Fm-3m LiCl(100) on P42/mnm FeF2(101) by ML-r2SCAN+rVV10 with HSE06 band edges → VBO (film relative to the substrate) -2.27 eV
β-Ga$_{1.25}$Al$_{0.75}$O$_{3}$/β-In$_{0.25}$Al$_{0.75}$GaO$_{3}$ interface grown on β-Al$_{0.5}$Ga$_{1.5}$O$_{3}$($\bar{2}$01) by an ML model of a dielectric-dependent hybrid + spin-orbit coupling (remark: this method failed a lab check) → CBO (second layer relative to the first layer) -0.09 eV
Sb$_{2}$O$_{3}$Cl$_{3}$(10$\bar{1}$4) (R32, no. 155) by ML-DFT-r2SCAN → workfunction 6.13 eV
body-centered cubic K(100)/SiC(100) [F$\bar{4}$3m] by ML-r2SCAN+rVV10 (remark: this method failed a lab check) → ideal work of separation (W$_{sep}$) 1.72 J/m^2
KPdF$_{5}$ (Imma, no. 74) by ML-DFT-r2SCAN → hole effective mass 2.57 mₑ
Ra5Ta4O15 (P-3m1), O migration by the vacancy mechanism, charge: -2, path: the easiest by ML-HSE06 on a learned potential's paths → diffusion energy barrier 1.22 eV
a-SiN$_{0.176}$ (density 2.539 g/cm³) by ML-r2SCAN+rVV10 (remark: a learned potential made the glass) → Young's modulus 135 GPa
a-Ti$_{36.6}$Zn$_{5.5}$O$_{16.8}$N$_{41.2}$ by ML-r2SCAN+rVV10 (remark: a learned potential made the glass) → E$_{form}$ -1.93 eV/atom
TaAl$_{2}$Si (I4/mmm, no. 139) by ML-DFT-r2SCAN → free-carrier plasma frequency 5.43 eV
AlW on amorphous SiO2 by ML-DFT-r2SCAN (remark: a learned potential made the glass) → work of adhesion W$_{ad}$ for rigid separation 0.78 J/m^2
FeHf3W2C6 (P3m1), (10-10) surface by an ML model of the study of adsorption in HSE06+D4 (starting from r2SCAN's structures) → nitrogen adsorption energy E$_{ads}$ at the HSE06-D4 level -1.28 eV
Ge/InN on Al0.8125Ga0.1875As(001) by ML-HSE06 + spin-orbit coupling (remark: this method failed a lab check) → VBO (first layer relative to the second layer) 0.49 eV
Ir$_{3}$Si on an a-ZrO$_{2}$ substrate, interfacial oxygen 2 nm⁻² by ML-DFT-r2SCAN (remark: a learned potential made the glass) → work of adhesion W$_{ad}$ for rigid separation 2.37 J/m^2
Ce(001) on GeO2(100) (rutile structure) by ML-r2SCAN+rVV10 (remark: this method failed a lab check) → separation work 3.50 J/m^2
RbLi3Se2 (C2/m), (201) surface by ML-DFT-r2SCAN → VBM depth below vacuum 3.84 eV
MgZrCr$_{2}$Se$_{6}$ (R3, no. 146) by ML-DFT-r2SCAN → shear modulus μ 36.6 GPa
a-B$_{21.7}$W$_{9.2}$Ge$_{3.1}$O$_{66.1}$ by ML-r2SCAN+rVV10 (remark: a learned potential made the glass) → density (d) 3.54 g cm⁻³
amorphous indium-germanium-antimony-selenium (11 at.% In, 18 at.% Ge, 28 at.% Sb and 43 at.% Se) by ML-r2SCAN+rVV10 (remark: a learned potential made the glass) → E$_{form}$ -0.17 eV/atom
AlGaN$_{2}$(10$\bar{1}$0) contacted by LaS by ML-r2SCAN with HSE06 band edges (remark: this method failed a lab check) → electron Schottky barrier 1.54 eV
TiTaVIr (F$\bar{4}$3m, no. 216) by ML-DFT-r2SCAN → shear modulus μ 95 GPa
SnS$_{2}$ monolayer in contact with PdTe$_{2}$ by ML-r2SCAN+rVV10 with HSE06 band edges (remark: this method failed a lab check) → electron Schottky barrier 0.26 eV
Cr2Se2ICl (Pmm2) by ML-DFT-HSE06 → estimated energy band gap 0.80 eV
TiSn$_{3}$O$_{8}$ (Immm, no. 71), substitutional vanadium impurity at the tin site, in the growth limit that most favours this defect by ML-r2SCAN with HSE06 band edges (remark: further charges may be stable) → defect formation enthalpy with the Fermi energy at midgap 0.15 eV
Sc$_{2}$Ni$_{2}$Pt (Cmmm, no. 65) by ML-DFT-r2SCAN → shear modulus μ 44.8 GPa